BiN (space group Pnma) by ML-r2SCAN -> estimated band gap 0.68 eV